{"formula": "intermetallic Pd5Th", "sg": "C2/m", "xc": "ML-r2SCAN", "spectral reflectance R(λ) at 650 nm [%]": 53.5}
{"formula": "intermetallic Nb2CoIr5", "sg": "C2/m", "xc": "ML-r2SCAN", "spectral reflectance R(λ) at 650 nm [%]": 59.5}
{"formula": "Sc4Mg3Ga", "sg": "P4/mmm", "xc": "ML-r2SCAN", "spectral reflectance R(λ) at 650 nm [%]": 57.3}
{"formula": "intermetallic Zr3TiHf4", "sg": "P4mm", "xc": "ML-r2SCAN", "spectral reflectance R(λ) at 650 nm [%]": 60.0}
{"formula": "intermetallic CaPdIr2Al4", "sg": "R-3m", "xc": "ML-r2SCAN", "spectral reflectance R(λ) at 650 nm [%]": 61.3}
{"formula": "intermetallic VRh2Ni", "sg": "Amm2", "xc": "ML-r2SCAN", "spectral reflectance R(λ) at 650 nm [%]": 69.6}
{"formula": "intermetallic In6CuTi2", "sg": "P-62m", "xc": "ML-r2SCAN+rVV10", "spectral reflectance R(λ) at 650 nm [%]": 60.0}
{"formula": "intermetallic La3YAg2Au2", "sg": "I-4", "xc": "ML-r2SCAN", "spectral reflectance R(λ) at 650 nm [%]": 63.0}